Approximate values from a learned model:

ML-r2SCAN+rVV10 gives two-layer PdS₂ (3R polytype) (remark: this method failed a lab check) an interfacial work of separation of 0.400 J m-2.
ML-r2SCAN+rVV10 with HSE06 band edges gives a Pt₃Sn(111)/LiYF₄(112) (scheelite type) stack an n-type barrier height of 4.71 eV.
ML-r2SCAN+rVV10 predicts that a neutral sulfur monovacancy (V_S) in SnS [Fm3̄m] (sulfur-rich environment) has a formation energy of 2.14 eV.
ML-r2SCAN+rVV10 gives a neutral sulfur monovacancy (V_S) in BiLi₇S₂ [I4₁md] (sulfur-rich environment) a formation energy of 4.95 eV.
an ML model of a learned potential predicts that amorphous Y50Si45Al5 oxynitride with 10% N has a mass density (ρ) of 3.99 g/cm^3.
ML-r²SCAN predicts that the (011) surface of CdHf6N4 [Cmcm] has a WF of 3.54 eV.
ML-HSE predicts that O vacancy in CH3CeO7S [P41] (remark: further charges may be stable) has a transition level ε(+/0) measured from the VBM of 1.73 eV.
ML-r2SCAN+rVV10 predicts that K(110) on YVO4(110) (zircon structure) (remark: this method failed a lab check) has an ideal work of separation (W_sep) of 0.72 J m-2.
ML-r2SCAN+U gives Pt₃Mg₂CaCl₁₂F₆ [P1̄] an electron effective mass m* of 3.3 m₀.
ML-r2SCAN+rVV10 with HSE06 band edges predicts that Cmcm BaCu4S3(010) on I41/a BaMoO4(101) has a hole barrier from BaCu₄S₃ into BaMoO₄ of 4.01 eV.
ML-r2SCAN+rVV10 gives trigonal CaI₂(0001)/α-Ti₂Se(010) (remark: this method failed a lab check) a separation work of 0.39 J m-2.
ML-r2SCAN+rVV10 gives a (1 0 1̄)-oriented KS₆ surface [C2] an ionization potential of 5.23 eV.
ML-r2SCAN+rVV10 gives CsI3 [Pnma] (remark: without LO-TO splitting) a maximum zone-center phonon frequency (no LO-TO splitting) of 152 cm-1.
ML-r²SCAN predicts that Ra₃O₈ [I4/mmm] has a modulus of rigidity of 22.8 GPa.
ML-r²SCAN gives amorphous Ti₆₃B₂₀Al₁₃C₄ (remark: a learned potential made the glass) a formation energy per atom (E_form) of -0.29 eV per atom.
ML-r2SCAN+rVV10 gives a neutral copper monovacancy (V_Cu) in Cu₃₆Ga₇Te₂₂ [Fm3̄m] (copper-rich environment) a formation energy of -0.46 eV.